Learned estimates of DFT results for real and hypothetical materials

At the ML-DFT-r2SCAN level, the LaIr2/SiGe(001) contact shows an interface energy of -0.12 J/m².

According to ML-r2SCAN with HSE06 band edges, the TaAl3/AlP(001) contact (remark: this method failed a lab check) has an electron barrier of 0.44 eV.

According to ML-r2SCAN+rVV10, (SnO2)0.725(In2O3)0.099(GeO2)0.099(SiO2)0.077 glass (remark: a learned potential made the glass) has a Young's modulus of 115 GPa.

According to ML-DFT-r2SCAN, (ZrO2)0.513(HfO2)0.225(SiO2)0.193(Al2O3)0.07 glass (remark: a learned potential made the glass) has a static dielectric constant of 16.2.

According to ML-DFT-r2SCAN, BaHf(PO4)2 (P-3, No. 147) (remark: without LO-TO splitting) has a highest zone-center phonon of 1185 cm-1.

At the ML-r2SCAN+rVV10 level, the (1 1 0) surface of TlPSiS2 (Immm, No. 71) shows an ionization potential of 5.30 eV.

According to ML-DFT-r2SCAN, the (201) surface of NbZnGa (P4/nmm) has a surface energy of 1.73 J/m2.

At the ML-DFT-HSE06 level, (SiO2)0.54(Ta2O5)0.234(Y2O3)0.226 glass (remark: a learned potential made the glass) shows an estimated gap with tail states of 5.14 eV.

At the ML-DFT-r2SCAN level, the LaGa2/GaN(0001) contact shows an interface energy of 1.27 J/m².

According to ML-r2SCAN+rVV10 with HSE06 band edges, the Fm-3m CaSe(100)/Immm Li2PdO2(001) heterojunction, fit 2 has a valence offset (film less substrate) of 0.89 eV.

At the ML-DFT-r2SCAN level, Al with C in solid solution (500 K) shows a free energy of segregation to grain boundaries of -0.49 eV.

According to ML-DFT-HSE06, Ba2ScO3Br (P4/nmm, No. 129) has an estimated band gap of 5.03 eV.

According to ML-r2SCAN+rVV10, Y2TaTe5 (Pnma, No. 62) has a formation energy of -1.12 eV/atom.

According to ML-DFT-r2SCAN, Li2BeGeS4 (Cmcm, No. 63) has a hole mass of 0.96 m_e.

According to ML-HSE06+SOC, the InxGa1−xP (x = 0.8125)/In0.4375Al0.375Ga0.1875As0.75Sb0.25 heterojunction, coherently strained to (001)-oriented InP (remark: this method failed a lab check) has a hole barrier from the first layer into the second of -0.52 eV.

At the ML model of a learned potential level, amorphous Ge19Te58Se23 shows a density of 5.02 g/cm³.